ML estimates for real and hypothetical materials (not calculations):

CaMgAuC2 (I-4m2)
functional: ML-DFT-r2SCAN
longitudinal sound speed: 5.01 km/s

cadmium selenide (P63mc), O_Se, at the chemical potential limit most favorable to the defect
functional: ML-r²SCAN+rVV10 with HSE06 band edges
remark: further charges may be stable
formation energy with Fermi level at valence band top (charge -1): 3.12 eV

Na3Mn2SbO6 (C2/m)
functional: ML-DFT-r2SCAN
isochoric specific heat at 298 K: 0.611 J/(g K)

Co13Zr6LuSi10B4 (Amm2)
functional: ML-DFT-r2SCAN
spin polarisation of current: 17 %